Surrogate-model predictions

Ta2C(01-11) on CoSi(111) | surrogate r2SCAN+rVV10 | work of separation W_sep 4.31 J m⁻²
NaF(100) on OsAl2(101) | surrogate r2SCAN+rVV10 | work of separation W_sep 0.78 J m⁻²